{"formula": "amorphous Ge86Sn8Zr6 oxide", "xc": "ML-r2SCAN+rVV10", "remark": "a learned potential made the glass", "Young's modulus [GPa]": 49.2}
{"formula": "PtRh/SiO₂", "xc": "ML-DFT-r2SCAN", "remark": "a learned potential made the glass", "unrelaxed work of separation [J/m²]": 0.48}